These calculated values have been blurred a little, so none is exact

- Hf0.5Zr0.5O2 in hafnia's polar orthorhombic form, with Hf and Zr in alternate (001) planes, F on O's site next to Y on Hf's site: approximate HSE06 pair binding energy (F_O(+1) + Y_Hf(0) → F_O–Y_Hf(+1)) 0.14 eV
- cubic Y2O3, Ge_Y-V_O complex: approximate HSE06 binding energy of the -1 complex 1.42 eV
- bulk 2H-WSe2, complex of P in place of one Se atom and a P atom occupying a Se site: approximate HSE06 (remark: P_Se–P_Se(-1) has its parts in two layers) fixed-charge binding energy for P_Se(-1) + P_Se(0) → P_Se–P_Se(-1) 0.06 eV
- Si2N2O in Cmc21, Al on Si's site next to P on Si's site: approximate HSE06 pair binding energy (Al_Si(-1) + P_Si(+1) → Al_Si–P_Si(0)) 1.26 eV
- CaF2 in Fm-3m, interstitial F next to interstitial F: approximate HSE06 stabilization energy of the pair in F_i(-1) + F_i(-1) → F_i–F_i(-2) -0.12 eV
- α-Al2O3, C replacing an Al atom paired with a Cl atom occupying an O site: approximate HSE06 (remark: C_Al–Cl_O(-2) can rearrange into a lower defect; C_Al–Cl_O(-2) has rearranged away from the named sites; C_Al–Cl_O can rearrange into a lower defect; the host may rearrange around C_Al(-3)) charge-conserving binding energy for C_Al(-3) + Cl_O(+1) → C_Al–Cl_O(-2) 3.34 eV
- zinc-blende SiGe, P_Si-V_Ge pair, an ordered alloy: approximate HSE06 (remark: P_Si–v_Ge(-1) can rearrange into a lower defect; P_Si(+1) can rearrange into a lower defect; v_Ge(-1) can rearrange into a lower defect) Fermi-level-dependent binding energy at mid-gap 1.23 eV
- hexagonal La2O3, Al on La's site next to N on O's site: approximate HSE06 complex binding energy for total charge -1 0.17 eV
- m-ZrO2, niobium at a zirconium site next to an oxygen atom at an interstitial site: approximate HSE06 (remark: Nb_Zr–O_i(+1) is lower with its parts further apart) fixed-charge binding energy (q = +1) -0.26 eV
- low quartz (SiO2), C_O substitutional defect paired with substitutional C on the O site at nearest-neighbour distance: approximate HSE06 binding energy (attraction positive) for C_O(-1) + C_O(0) → C_O–C_O(-1) 3.96 eV
- rhombohedral LaAlO3, H_i-H_i complex: approximate HSE06 complex binding energy for total charge 0 2.6 eV
- β-Ga2O3 in C2/m, Fe_Ga-Li_Ga pair: approximate HSE06 binding energy evaluated at mid-gap -0.05 eV
- CuAu-I ordered InGaAs2 in P-4m2, S on As's site next to Zn on Ga's site, an ordered alloy: approximate HSE06 energy lowering upon pairing, S_As(+1) + Zn_Ga(-1) → S_As–Zn_Ga(0) 0.84 eV
- diamond-cubic Ge in Fd-3m, H_i defect and In at a site normally held by Ge on neighbouring sites: approximate HSE06 neutral-state association energy 0.84 eV
- monoclinic HfO2, C on O's site next to Mg on Hf's site: approximate HSE06 defect-pair binding energy for C_O(+3) + Mg_Hf(-2) → C_O–Mg_Hf(+1) 2.55 eV
- wurtzite AlN, nearest-neighbor pair of Mg substituting for Al and Ge replacing an Al atom: approximate HSE06 binding energy (positive if they attract) (Ge_Al(+1) + Mg_Al(-1) → Ge_Al–Mg_Al(0)) 0.49 eV
- hafnon, HfSiO4, 1NN complex of one La atom in place of a host Hf atom with Y on the Hf sublattice: approximate HSE06 binding energy associated with La_Hf(-1) + Y_Hf(-1) → La_Hf–Y_Hf(-2) -0.72 eV
- InGaZnO4 in P2/m, Sn_Ga-V_Zn pair, an ordered alloy: approximate HSE06 (remark: the host may rearrange around Sn_Ga–v_Zn(+2); a lower state of Sn_Ga–v_Zn(+2) may be missing; the host may rearrange around v_Zn(+1); a lower state of v_Zn(+1) may be missing) association energy for Sn_Ga(+1) + v_Zn(+1) → Sn_Ga–v_Zn(+2) 0.05 eV
- wurtzite GaN in P63mc, nearest-neighbour pair of the Fe-on-Ga substitution and substitutional Sn on the Ga site: approximate HSE06 energy gain upon Fe_Ga(0) + Sn_Ga(+1) → Fe_Ga–Sn_Ga(+1) 0.26 eV
- zinc-blende GaAs in F-43m, Si on Ga's site next to Te on As's site: approximate HSE06 binding energy in the neutral charge state -0.02 eV
- Si-I, Sb_Si-Se_Si complex: approximate HSE06 defect-pair binding energy for Sb_Si(+1) + Se_Si(+1) → Sb_Si–Se_Si(+2) -0.02 eV
- zircon-type ZrSiO4, complex of F in place of one O atom and a vacant Zr site: approximate HSE06 (remark: the host may rearrange around F_O–v_Zr(+1); the host may rearrange around v_Zr(0)) energy gain upon F_O(+1) + v_Zr(0) → F_O–v_Zr(+1) 1.42 eV
- zinc-blende ZnTe, N on Te's site next to a vacancy of Zn: approximate HSE06 (remark: N_Te–v_Zn can rearrange into a lower defect) charge-conserving binding energy for N_Te(-1) + v_Zn(0) + h⁺ → N_Te–v_Zn(0) 0.28 eV
- 4H-SiC, substitutional Si on the C site paired with Ga on the Si sublattice at nearest-neighbour distance: approximate HSE06 (remark: Ga_Si–Si_C can rearrange into a lower defect) binding energy (positive if they attract) (Ga_Si(-1) + Si_C(0) → Ga_Si–Si_C(-1)) -0.89 eV
- bixbyite Sc2O3, complex of N at a site normally held by O and the Al-on-Sc substitution at nearest-neighbour separation: approximate HSE06 binding energy (positive if they attract) (Al_Sc(0) + N_O(+4) → Al_Sc–N_O(+4)) 1.04 eV
- quartz-type GeO2, V_O defect adjacent to a single F atom replacing O: approximate HSE06 binding energy with pair and constituents neutral 0.85 eV
- α-SnO, N on O's site next to interstitial H: approximate HSE06 binding energy (positive if they attract) (Fermi level at the conduction band's bottom) 1.07 eV
- rutile TiO2, Al in place of one Ti atom next to a missing O atom: approximate HSE06 (remark: sensitive to the host's soft mode) fixed-charge binding energy (q = +2) 0.85 eV
- zinc-blende CdTe, first-neighbour pair formed by the Ag-on-Cd substitution and an empty Cd lattice site: approximate HSE06 (remark: Ag_Cd–v_Cd can rearrange into a lower defect) binding energy (attraction positive) for Ag_Cd(-1) + v_Cd(-1) → Ag_Cd–v_Cd(-2) 0.27 eV
- MgO in Fm-3m, complex of an extra H atom between lattice sites and Li at a site normally held by Mg at nearest-neighbour separation: approximate HSE06 charge-neutral pair binding energy 6.44 eV
- molybdenite (MoS2) in P63/mmc, Cl substituting for S and Nb at a site normally held by Mo side by side: approximate HSE06 binding energy associated with Cl_S(0) + Nb_Mo(-1) → Cl_S–Nb_Mo(-1) 0.4 eV
- beta-Si3N4 in P63/m, C_Si-P_Si complex: approximate HSE06 binding energy, neutral complex from neutral partners 1.87 eV